Task: estimate the ML model of the study of adsorption in HSE06+D4 (starting from r2SCAN's structures) result for the (010) surface plane of orthorhombic Zn$_{2}$GaO$_{2}$N in #36.
Answer: energy of adsorption of CO from the D4-corrected HSE06 hybrid functional -0.72 eV

Task: estimate the ML model of the study of adsorption in HSE06 (starting from r2SCAN+rVV10's structures) result for the (100) surface plane of monoclinic Rb$_{3}$GeSe$_{3}$ in #15.
Answer: E$_{ads}$(H) from HSE06 0.98 eV

Task: estimate the ML-DFT-r2SCAN result for the (1-11) surface plane of triclinic Na$_{2}$MgCd$_{4}$PtO$_{8}$ in #2.
Answer: r²SCAN adsorption energy of N 1.78 eV

Q: What does ML-DFT-r2SCAN give for the (131) surface plane of orthorhombic Mg$_{14}$GaAl in #38?
A: The r²SCAN adsorption energy of N is -1.10 eV.

Q: What does ML-BEEF-vdW, on RPBE's structures give for the (01-12) surface plane of rhombohedral Sc$_{4}$Ra$_{3}$TaGe$_{8}$ in #166?
A: The energy of adsorption E$_{ad}$ of hydrogen at the BEEF-vdW level is -0.42 eV.

Task: estimate the ML model of the study of adsorption in HSE06+D4 (starting from r2SCAN+rVV10's structures) result for the (103) surface plane of tetragonal Rb$_{3}$Zn$_{4}$GaF$_{12}$ in #107.
Answer: ΔE_H* (HSE06+D4) 0.61 eV

Task: estimate the ML model of the study of adsorption in HSE06+D4 (starting from r2SCAN's structures) result for the (101) surface plane of orthorhombic Zn$_{3}$(BO$_{3}$)$_{2}$ in #58.
Answer: ΔE_H* (HSE06+D4) 1.14 eV

Q: What does an ML model of the study of adsorption in HSE06+D4 (starting from r2SCAN's structures) give for the (010) surface plane of orthorhombic CuC$_{5}$ in #65?
A: The ΔE_O* (HSE06+D4) is 1.80 eV.

Q: What does an ML model of the study of adsorption in HSE06 (starting from r2SCAN's structures) give for the (01-12) surface plane of trigonal Y$_{3}$MgIn$_{2}$ in #147?
A: The E$_{ads}$(N) from HSE06 is -2.43 eV.

Q: What does ML-RPBE give for the (101) surface of Y2Au3Si in Fmmm?
A: The H adsorption energy (RPBE) is -0.32 eV.

Task: estimate the ML-DFT-r2SCAN result for the (10-12) surface plane of hexagonal Hf$_{6}$FeSb$_{2}$ in #189.
Answer: adsorption energy of NH$_{2}$ calculated with the r²SCAN functional -2.09 eV

Q: What does ML-DFT-r2SCAN give for the (010) surface of La2PdCu2 in Cmcm?
A: The r²SCAN adsorption energy of H is -0.63 eV.

Q: What does ML-RPBE give for the (11-23) surface plane of rhombohedral CrP$_{3}$ in #166?
A: The O adsorption energy (RPBE) is 0.03 eV.

Task: estimate the ML-RPBE result for the (30-32) surface of Zr3Sc3Si3H2 in P-62m.
Answer: O adsorption energy (RPBE) -3.02 eV

Task: estimate the ML model of the study of adsorption in HSE06 (starting from r2SCAN's structures) result for the (110) surface plane of monoclinic V$_{5}$Se$_{8}$ in #12.
Answer: E$_{ads}$ of CO (HSE06) -0.69 eV

Q: What does an ML model of the study of adsorption in HSE06 (starting from r2SCAN's structures) give for the (10-1) surface plane of monoclinic RbPbVO$_{4}$ in #11?
A: The E$_{ads}$ of H$_{2}$O (HSE06) is -0.53 eV.